We used a machine-learned model to estimate what the named method would give for every value below; these are not calculations or measurements. Some random noise has been added.

If you need the interfacial work of separation (both surfaces relaxed, impurity retained by the one that binds it more strongly) for an interface holding 9.0 B atoms per square nanometre between Cd (0001) and B-terminated Mo2B (001) (remark: not checked against measurements), estimated DFT-r2SCAN gives 1.0 J m-2.
The predicted pair binding energy (neutral pair from neutral constituents, isolated defects minus complex) for the vacancy-Cl pair (V_S–Clᵢ) in zinc-blende ZnS, using estimated DFT-HSE06, is 6.6 eV.
Based on estimated DFT-HSE06, the interstitial trapping energy (energy before capture minus energy after, neutral charge states throughout) for the O_i defect attached to a single As2V defect in diamond cubic Si (Fd-3m) is estimated at 2.65 eV.
For a pair of adjacent defects in 1L WS2 comprising one Cr atom in place of a host W atom and a single Bi atom replacing S, the estimated DFT-HSE06 pair binding energy (energy of the isolated neutral defects minus that of the neutral pair) is 1.2 eV.
The complex binding energy for neutral pair from neutral constituents (isolated defects minus complex) obtained with estimated DFT-HSE06 for a Se–Bi defect pair (Se_O–Bi_Hf) in o-hafnium(IV) oxide (Pca21, no. 29) is 0.1 eV.
Estimated binding energy (positive if they attract) (between neutral defects) for a gold–sulfur defect pair (Au_{Ga}–S_{i}) in monoclinic Ga2O3 (estimated DFT-HSE06): about 2.2 eV.
Here the binding energy (positive if they attract) (between neutral defects) for the complex formed by a substitutional Ru dopant and a substitutional vanadium dopant in elemental silicon-I is given by estimated DFT-HSE06 as 1.90 eV.
When Al (111) on TiSi-terminated Ti5Si3 (0001) with B impurities at 1.0e15 cm⁻² trapped beneath the film (remark: this method has passed no lab check, and failed one on pairs that react) is treated with estimated r2SCAN+rVV10, the relaxed separation energy per unit area is 2.4 J m-2.
The estimated DFT-r2SCAN result for the relaxed separation work of the Pd (001)/corundum-type Al2O3 (11-20) junction incorporating P at 14.1 atoms per nm² (remark: not checked against measurements) is 0.15 J m-2.
Within the estimated DFT-HSE06 approximation, the E_b (neutral defects, positive if bound) for In on Si's site next to interstitial vanadium in diamond cubic Si (Fd-3m) takes the value 1.34 eV.
According to estimated DFT-HSE06, the total vacancy-dopant binding energy for a complex of one vacancy and one Be and one Se on adjoining lattice sites in silicon (Si) (remark: all defects neutral) equals 4.5 eV.
The estimated DFT-HSE06 data give the binding energy (positive if they attract) (between neutral defects) for the antimony-silicon pair (Sb_B–Si_As) in cubic BAs as 2.7 eV.
Entry for one N atom in place of a host Ge atom at the interface of PrYO3 on Ge (001) (remark: an idealized interface; a learned potential made the glass): estimated DFT-r2SCAN interface segregation energy (referenced to the dopant inside the semiconductor, negative if the best interface site attracts it) = about -1.97 eV.
